Estimated by a model fitted to DFT

ML-predicted r2SCAN+rVV10 gives a NdMg₂(111) (Fd3̄m)/MnPS₃(001) (C2/m) junction (remark: this method failed a lab check: work of separation) a W_sep of 1.67 J m-2.
ML-predicted r2SCAN+rVV10 predicts that a PdGe(101) (Pnma)/TaNi₂(112) (I4/mmm) junction has a W_sep of 3.45 J m-2.
ML-predicted r2SCAN+rVV10 predicts that a PrPt₂(110) (Fd3̄m)/ZnSiAs₂(110) (I4̄2d) junction (remark: this method failed a lab check: work of separation) has a W_sep of 2.05 J m-2.
ML-predicted r2SCAN+rVV10 gives Pm-3m NbRh3(100) on Pbam Bi2Al4O9(001) (remark: this method failed a lab check: work of separation) a W_sep of 1.78 J m-2.
ML-predicted r2SCAN+rVV10 predicts that P-3m1 SrMg2Bi2(0001) on I4/mmm Ba2ZrO4(001) has a W_sep of 1.06 J m-2.
ML-predicted r2SCAN+rVV10 gives a CuAu₃(100) (Pm3̄m)/TaNi₃(001) (Pmmn) junction a W_sep of 3.5 J m-2.
ML-predicted r2SCAN+rVV10 predicts that an YbPd(110) (Pm3̄m)/Co(111) (Fm3̄m) junction has a W_sep of 2.55 J m-2.
ML-predicted r2SCAN+rVV10 gives an As(0001) (R3̄m)/Co(100) (Fm3̄m) junction a W_sep of 1.93 J m-2.
ML-predicted r2SCAN+rVV10 predicts that a Ni₃C(101̄4) (R3̄c)/Th₃Sb₄(110) (I4̄3d) junction (remark: this method failed a lab check: work of separation) has a W_sep of 3.29 J m-2.
ML-predicted r2SCAN+rVV10 predicts that a LaCu₂(0001) (P6/mmm)/HfSe₂(0001) (P3̄m1) junction (remark: this method failed a lab check: work of separation) has a W_sep of 1.42 J m-2.
ML-predicted r2SCAN+rVV10 predicts that Pm-3m RbMnF3(100) on P63/mmc AgAlO2(10-10) has a W_sep of 0.72 J m-2.
ML-predicted r2SCAN+rVV10 predicts that a HoTe(100) (Fm3̄m)/TiRe(100) (Pm3̄m) junction has a W_sep of 2.87 J m-2.